Within ML-r2SCAN+rVV10, Cs$_2$CaPbBr$_6$ (No. 39) is found to have a CBM effective mass of 0.63 m0. Within ML-r2SCAN+rVV10, Rb$_3$YTb$_2$Se$_6$ (No. 12) is found to have a CBM effective mass of 0.53 m0. Within ML-DFT-r2SCAN, BaNa$_2$Mg$_5$Pa$_2$P$_8$ (No. 164) is found to have a CBM effective mass of 2.19 m0. K$_2$LiInBi$_2$ (No. 72) was studied in ML-r2SCAN+rVV10, where its CBM effective mass equals 0.43 m0. Within ML-DFT-r2SCAN, CdTiN2 (Pnma) is found to have a CBM effective mass of 0.82 m0. Nd2Mg2Sn2PdO11 (P-1) was studied in ML-DFT-r2SCAN, where its CBM effective mass equals 3.3 m0. MgMoO$_3$ (No. 2) was studied in ML-r2SCAN+U, where its CBM effective mass equals 4.6 m0. Rb$_2$SrBeH$_6$ (No. 1) was studied in ML-DFT-r2SCAN, where its CBM effective mass equals 0.81 m0.